Ir₃Mg₂Ge₅ (space group I-43m) by ML-r²SCAN+rVV10 → net magnetic moment μ 0.00 μ_B/atom
ZrGa₂MgO₆ (space group R3) by ML-r²SCAN → optical anisotropy Δn 0.06
GaVMnI₇ (space group R-3) by ML-r²SCAN+U+rVV10 → density ρ 5.0 g/cm^3
BiCs (space group P2₁2₁2₁) by ML-r²SCAN+rVV10 → stiffness coefficient c44 5 GPa
Au₄TiTaHf (space group P4/mmm) by ML-r²SCAN → absorptive part of the interband relative permittivity at 3 eV 12
Rh₂Pt₂Nb₇Ta₄Sc₄ (space group R-3m) by ML-r²SCAN → SOC-corrected cohesive energy 6.2 eV/atom
Rb6Eu2Ti3B4F34 (space group P-3m1) by ML-r²SCAN shifted to the HSE06 gap → refractive index at a wavelength of 589 nm 1.5
Hf₆CBi (space group R-3m) by ML-r²SCAN → lowest bare plasma energy over all polarisations 2.4 eV